At the ML-r²SCAN level, Pt7LaSb2P2 in I4/mmm, no. 139 shows a cohesive energy with SOC of 4.96 eV atom⁻¹.